Estimates, from a fitted model

Columns: ML-estimated characteristic Debye temperature [kelvins]; ML-estimated thermal conductivity κ [W/(m K)]
LuPtC2 | 350 15
PrCoB (space group F-43m) | 290 11
Nb₃Fe₄ | 420 6.2
BaBi₂V₂ | 170 2.2
SrNiSn | 230 9
LaSi5.3912Ga0.4688 | 420 13
DyGe₂Au₂ | 210 20
Ti3Al0.2Ga0.8 | 440 6.5
La₄S₃O₄ | 320 3.3
LaTe13 (space group Fm-3c) | 160 5.1
monoclinic ZrCe₂Ni₄As₄ (space group Pm) | 320 2.3
Sc6TaNiTe5S5 | 260 1.2
LaMg₂Bi₂ | 220 4.0
ClTiSc | 360 5.2
Er₂Mo₃Ge₄ | 360 4.1
NaCaBi | 210 1.8